Estimates, from a fitted model

For each compound: ML-estimated mean atomic volume [Å³]; ML-estimated formation enthalpy [eV/atom]
Na3As2H10Br2NO11, 12.2, -1.2
B3CSeI3O2, 26, -0.74
Rb3GaAs2, 36, -0.57
H5Na3TcO2, 11.9, -0.9
TaTbNaKO5, 14.8, -3.0
Ba2Ca6Hf4Nb2O21, 13.6, -3.5
Rb2AgBiCl6, 30, -1.5
Ni2Sm2K3I5O12, 18.8, -1.7
PrCsSe2, 35, -2.0
Ta2Li2CsSbO9, 13.2, -2.6
NH4MgCl3 (Pm-3m, cubic), 14.4, -1.1
Hg3BeTe4, 30, -0.22
Rb2H6TeO10, 12.8, -0.9
Pr3Si2IO8, 15.3, -3.4
Ag3LiK2N6O6, 15.2, -0.44
MgBa2O3, 17.7, -2.9
Al2Ca3Ge4LaSn3, 24, -0.55
LaPrS2O, 22, -2.9
MnP3H4O6N, 11.2, -1.6
Ag0.25Cs0.75LiFeAsO4F, 14.8, -2.0
CaCeN2, 15.7, -1.6
GaK2F5, 16.0, -3.1
AsOF4, 15.1, -1.9
Fe5Gd4Si4O22, 11.6, -2.8
InRb3P2, 35, -0.50
Cs2ZnRuIn6N6, 18.4, -0.17
CoBO3, 8.1, -2.0
Hf2Cs3P5Se18, 30, -0.74
Gd3Ga7Ag2, 19.5, -0.57
MnNd2B6, 11.4, -0.57
KScP2O6, 14.1, -2.9
Cu3P4H12N2O16, 9.6, -1.4